{"formula": "Rh3CuPd4", "sg": "I4/mmm", "xc": "ML-r2SCAN meta-GGA", "ρλ product along the best axis [×10⁻¹⁶ Ω m²]": 7.5}